Values estimated by a neural network for real and hypothetical materials:

With ML-HSE06 hybrid DFT, we obtain for Na2YScS4 (space group P2/m) a predicted least direct gap with spin-orbit coupling of 2.99 eV.

With ML-r2SCAN+rVV10, we obtain for Mg9Zn3In8Te18Se6 (space group P1) a predicted least direct gap with spin-orbit coupling of 1.55 eV.

Calculations on Cs3Na2In10Ga15S40 (space group C2221) with ML-HSE06 hybrid DFT yield a predicted least direct gap with spin-orbit coupling of 2.92 eV.

Calculations on Si24H46Cl2P2Pt (space group P-1) with ML-HSE06 hybrid DFT yield a predicted least direct gap with spin-orbit coupling of 3.13 eV.

Calculations on CaSnO3 (calcium tin oxide) (space group Imma) with ML-GW (G0W0@r2SCAN) yield a predicted least direct gap with spin-orbit coupling of 4.82 eV.

With ML-HSE06 hybrid DFT, we obtain for Ca2ErAlO6 (space group P21/c) (remark: 4f levels left out) a predicted least direct gap with spin-orbit coupling of 4.79 eV.

With ML-r2SCAN+rVV10, we obtain for TcI3O8F12 (space group I4/mmm) a predicted least direct gap with spin-orbit coupling of 1.60 eV.

Calculations on CaCr2O7 (calcium dichromate) (space group P32) with ML-r2SCAN+rVV10 yield a predicted least direct gap with spin-orbit coupling of 2.70 eV.

With ML-r2SCAN+rVV10, we obtain for Ba6SbAs2P (space group P21/c) a predicted least direct gap with spin-orbit coupling of 1.03 eV.

Calculations on Ag2TaSbO6 (space group P23) with ML-GW (G0W0@r2SCAN) yield a predicted least direct gap with spin-orbit coupling of 3.15 eV.

Calculations on ZnIn2F8 (space group C2/m) with ML-r2SCAN+rVV10 yield a predicted least direct gap with spin-orbit coupling of 3.91 eV.

Calculations on Cd6GePb3O14 (space group C2/m) with ML-r2SCAN meta-GGA yield a predicted least direct gap with spin-orbit coupling of 0.42 eV.

With ML-HSE06 hybrid DFT, we obtain for Ba3O2Br2 (space group C2/m) a predicted least direct gap with spin-orbit coupling of 3.83 eV.

With ML-r2SCAN+rVV10, we obtain for K6Zn2CdGe3Te12 (space group P4/nbm) a predicted least direct gap with spin-orbit coupling of 0.77 eV.

With ML-r2SCAN+rVV10, we obtain for C2H8Mg3NSb3S8 (space group Aem2) a predicted least direct gap with spin-orbit coupling of 2.56 eV.

With ML-r2SCAN+rVV10, we obtain for Ga2GeTe4 (space group I4) a predicted least direct gap with spin-orbit coupling of 1.05 eV.